According to ML-r2SCAN with HSE06's shift, glassy Si0.44Hf0.28Zr0.28OxNy (N/(N+O) = 0.47) (remark: a learned potential made the glass; this method failed a lab check) has a predicted Tauc gap energy ET of 3.60 eV.